Estimated by a model fitted to DFT

* wurtzite ZnO, complex of Cu in place of one Zn atom and substitutional Fe on the Zn sublattice: ML-estimated HSE06 binding energy (positive if they attract) (Cu_Zn(0) + Fe_Zn(0) → Cu_Zn–Fe_Zn(0)) 0.24 eV
* monoclinic ZrO2, Ag on Zr's site next to Al on Zr's site: surrogate HSE06 pair binding energy (Ag_Zr(0) + Al_Zr(-1) → Ag_Zr–Al_Zr(-1)) 1.15 eV
* 4H-SiC, As on Si's site next to S on C's site: estimated HSE06 binding energy when E_F lies at mid-gap -1.16 eV
* HfO2 (space group Pca21), Lu at a site normally held by Hf with the Si-on-Hf substitution as its nearest neighbour: ML-predicted HSE06 reaction energy gain for Lu_Hf(+1) + Si_Hf(+1) → Lu_Hf–Si_Hf(+2) 0.42 eV
* wurtzite GaN (space group P63mc), Ge substituting for Ga next to Sr at a Ga site: ML-estimated HSE06 pair binding energy (Ge_Ga(+1) + Sr_Ga(-1) → Ge_Ga–Sr_Ga(0)) 0.55 eV
* β-Ga2O3, C at an O site next to a Be interstitial: ML-estimated HSE06 fixed-charge binding energy for C_O(0) + Be_i(+2) → C_O–Be_i(+2) 0.23 eV
* diamond, extra Na atom between lattice sites next to Co at a site normally held by C: ML-predicted HSE06 binding energy (positive if they attract) (between neutral defects) 4.17 eV
* c-Si, P atom occupying a Si site paired with W replacing a Si atom: ML-estimated HSE06 binding energy of the pair in charge state 0 0.7 eV
* bulk 2H-MoS2, Nb_Mo substitutional defect immediately neighbouring a single S vacancy: ML-HSE06 energy gain upon Nb_Mo(-1) + v_S(0) → Nb_Mo–v_S(-1) 0.06 eV
* bixbyite In2O3 (space group Ia-3), Mg_In-Sr_In complex: ML-estimated HSE06 binding energy of the 0 complex 1.01 eV